Surrogate-model predictions

ML-estimated r²SCAN+rVV10 predicts that CuMnAs(100) on top of Li2CeP2(10-11) (remark: this method failed a lab check: work of separation) has a work of interfacial separation of 1.15 J/m².